Surrogate-model predictions

As on Ga's site next to P on Ga's site in zinc-blende GaAs (F-43m) was studied in estimated HSE06, where its binding energy (positive if they attract) (Fermi level at mid-gap) equals 0.2 eV.